Estimates, from a fitted model

Columns: ML-estimated band gap [electronvolts]; ML-estimated atomic volume Ω [Å³]
BeBaS2 3.84 22.1
Al0.3In1.7HgSe4 1.54 27.6
La3TiVSe7 0.60 24.6
Y2Ge1.98Si0.02O7 5.50 12.89
GeS0.8Se0.2 1.46 21.0
As4.5Br1.5InSr4 1.29 28.8